Formula	Functional	Interface energy per unit area [J/m^2]
LaH2 on CdS(0001)	ML-r2SCAN	-2.34